Estimates, from a fitted model

Columns: ML-estimated volume per atom V₀ [Å³ per atom]; ML-estimated enthalpy of formation [eV/atom]; ML-estimated volume modulus [gigapascals]; ML-estimated linear thermal expansion coefficient [ppm/°C]; ML-estimated Debye temperature [K]
HgIr = 16.6 0.24 178 11 200
LiScGe2O6 = 11.8 -2.6 99 7.7 520
Nb2SiSb = 18.1 -0.52 151 9 360
AlGd (Pbcm) = 24 -0.48 61 14 280
LaRh3F12 = 13.0 -2.4 57 14 290
Li5NbAl8I8 = 28 -0.73 21.3 26 190
Ca6O17Ti4Y2 = 12.3 -3.5 145 12 590
TbMgH3WO7 (Pnma) = 10.7 -2.3 81 10 400
TmP = 22 -1.7 99 10 350
RbBrCl6 (R-3) = 29 -0.65 8.5 45 140
Cs2NaMgN3O7 = 16.3 -1.2 28.2 30 250
Cs2KH6N3 (P4_2/m) = 15.9 -0.33 16.5 27 210
Mg0.98Al0.02Ir2O6 = 10.6 -1.3 227 6.0 480
Li3NaS2O8 = 11.6 -2.1 43.1 24 480
CrFeH2O5 = 10.8 -1.5 49.1 13 400
K0.95Na0.05SmS2 = 27 -2.1 43.9 16 280
TeC4O2Cl8F4 = 21 -0.9 9.4 30 160
CaFeP2O7 (P-1) = 11.7 -2.7 73 11 500
ILi2NO3 = 15.2 -1.1 24.3 33 240
Nb2C19O9F10 = 13.5 -1.0 11.6 27 240
Na4PH2N6O13 = 12.4 -0.9 21.8 34 290
Tl2Zn0.8Ni0.2Br4 = 32 -0.9 16.2 28 120
Ca2P2H10CS11Br2 = 17.9 -0.59 17.8 24 230
Rb6Ta4O25 = 16.5 -1.7 33.1 31 220